Machine-learning estimates, not calculations

crystal  functional  remark  result
P-3m1 La2O3(01-11) on Fm-3m CaF2(111)  estimated r²SCAN+rVV10  -  ideal work of separation (W_sep) 1 J/m²
SiTe2(0001) grown on Sb(01-15)  estimated r²SCAN+rVV10  -  ideal work of separation (W_sep) 0.2 J/m²
Rh(110) grown on Sr3P4(100)  estimated r²SCAN+rVV10  this method failed a lab check: work of separation  ideal work of separation (W_sep) 3.6 J/m²
Pa(110) grown on WSe2(0001)  estimated r²SCAN+rVV10  this method failed a lab check: work of separation  ideal work of separation (W_sep) 1.5 J/m²
Fm-3m InTe(100) on Im-3m Ir3Ge7(100)  estimated r²SCAN+rVV10  -  ideal work of separation (W_sep) 1.2 J/m²
Ir(100) grown on NbRh3(110)  estimated r²SCAN+rVV10  -  ideal work of separation (W_sep) 5.9 J/m²
TaN(11-20) [P-6m2] grown on FeNi3(111)  estimated r²SCAN+rVV10  -  ideal work of separation (W_sep) 3.7 J/m²
NiO(100) grown on BaAgP(10-12)  estimated r²SCAN+rVV10  -  ideal work of separation (W_sep) 0.8 J/m²
PbF2(110) grown on SrIn2P2(10-10)  estimated r²SCAN+rVV10  -  ideal work of separation (W_sep) 0.4 J/m²
La(001) deposited on lithium niobate-type LiTaO3(11−20)  estimated r²SCAN+rVV10  this method failed a lab check: a work of adhesion's change between two substrates  separation work 1.7 J/m²
I4/mmm WSi2(110) on I4/mmm ZrAl3(101)  estimated r²SCAN+rVV10  -  ideal work of separation (W_sep) 3.2 J/m²
δ-NbN(100) grown on Ba2PdF6(100)  estimated r²SCAN+rVV10  this method failed a lab check: work of separation  ideal work of separation (W_sep) 1.5 J/m²
ZrSiO4(100) grown on TiS2(0001)  estimated r²SCAN+rVV10  -  ideal work of separation (W_sep) 0.3 J/m²
PdCu3(100) grown on NbSb2(20-1)  estimated r²SCAN+rVV10  -  ideal work of separation (W_sep) 2.4 J/m²
Pm-3m YZn(110) on Cmc21 Al4CO4(110)  estimated r²SCAN+rVV10  this method failed a lab check: work of separation  ideal work of separation (W_sep) 1.6 J/m²
P21/c Pt5Se4(001) on C2/c SrGa4O7(001)  estimated r²SCAN+rVV10  this method failed a lab check: work of separation  ideal work of separation (W_sep) 0.9 J/m²
Pm-3m VTc(110) on I4/mcm CuAl2(110)  estimated r²SCAN+rVV10  -  ideal work of separation (W_sep) 3.8 J/m²
TiGe2(010) grown on tetragonal ZrO2(001)  estimated r²SCAN+rVV10  this method failed a lab check: work of separation  ideal work of separation (W_sep) 1.3 J/m²
PbSe(111) grown on CaWO4(001)  estimated r²SCAN+rVV10  -  ideal work of separation (W_sep) 0.3 J/m²
VRh3(110) grown on ZnGa2Se4(100)  estimated r²SCAN+rVV10  this method failed a lab check: work of separation  ideal work of separation (W_sep) 2 J/m²
P-3m1 CaZn2P2(10-11) on Fm-3m NaCl(100)  estimated r²SCAN+rVV10  -  ideal work of separation (W_sep) 0.5 J/m²
Ta2Se(001) grown on HoMg(100)  estimated r²SCAN+rVV10  -  ideal work of separation (W_sep) 1.6 J/m²
Dy(10-11) grown on MoP(0001)  estimated r²SCAN+rVV10  -  ideal work of separation (W_sep) 3.9 J/m²
TmN(100) grown on CaIn2P2(0001)  estimated r²SCAN+rVV10  -  ideal work of separation (W_sep) 1.3 J/m²
Sr2Nb5O9(001) grown on monoclinic ZrO2(111)  estimated r²SCAN+rVV10  this method failed a lab check: work of separation  ideal work of separation (W_sep) 1.3 J/m²
Cu(100) grown on Ti2O3(0001)  estimated r²SCAN+rVV10  -  ideal work of separation (W_sep) 2 J/m²
Im-3m V(110) on I4/mmm La2O2Te(102)  estimated r²SCAN+rVV10  this method failed a lab check: work of separation  ideal work of separation (W_sep) 1.5 J/m²
Ni3Sn4(20-1) grown on WC(10-11)  estimated r²SCAN+rVV10  -  ideal work of separation (W_sep) 3.4 J/m²
F-43m SiC(100) on F-43m TbNiSb(110)  estimated r²SCAN+rVV10  -  ideal work of separation (W_sep) 3.4 J/m²
P63/mmc MnBi(10-10) on R-3m RbDyO2(10-14)  estimated r²SCAN+rVV10  this method failed a lab check: work of separation  ideal work of separation (W_sep) 0.4 J/m²
YScO3(001) grown on ZnCr2O4(110)  estimated r²SCAN+rVV10  -  ideal work of separation (W_sep) 2.9 J/m²
Li2Te(110) grown on ZnWO4(010)  estimated r²SCAN+rVV10  -  ideal work of separation (W_sep) 0.5 J/m²